These calculated values have been blurred a little, so none is exact

Crystal; Symmetry; Case; Method; Remark; Result
Si-I; -; Bi on Si's site next to interstitial Ni; approximate HSE06; -; binding energy (positive if they attract) (Fermi level at the conduction band's bottom) 0.03 eV
HfO2; Pca21; O vacancy immediately neighbouring the Hf vacancy; approximate HSE06; "the host may rearrange around v_Hf–v_O(+2); a lower state of v_Hf–v_O(+2) may be missing; v_Hf(0) can rearrange into a lower defect; the host may rearrange around v_Hf(0); v_Hf can rearrange into a lower defect"; binding energy of the +2 complex 1.87 eV
β-Ga2O3; C2/m; Be_Ga-Ca_Ga pair; approximate HSE06; -; binding energy in the neutral charge state 1.07 eV
monoclinic ZrO2; -; vacancy on the O sublattice and the Sr_Zr substitutional defect on neighbouring sites; approximate HSE06; "the host may rearrange around Sr_Zr–v_O(+2); the host may rearrange around Sr_Zr(0)"; binding energy (positive if they attract) (Sr_Zr(0) + v_O(+2) → Sr_Zr–v_O(+2)) 0.91 eV